Properties predicted by machine learning for known or invented materials (not simulated directly).

According to ML-r2SCAN+rVV10, Tl2CrBi2I8Br3 (C2/c) (remark: without LO-TO splitting) has a highest phonon wavenumber at q = 0 (without LO–TO splitting) of 215 cm-1.